formula  space group  system  theory  result
Ca3As2  Pnma  -  ML-r2SCAN+rVV10 shifted to the HSE06 gap  estimated onset above band gap 0.217 eV
RhCo6  I4/mmm, no. 139  -  ML-r2SCAN  cohesive energy 4.80 eV/atom
AlY2Si  Pmc2_1, no. 26  -  ML-r2SCAN  net moment 0.056 μB per atom
Li2AgRbTe2  P4mm, no. 99  at 300 kelvin  ML-r2SCAN+rVV10  lattice thermal diffusivity 0.75 mm²/s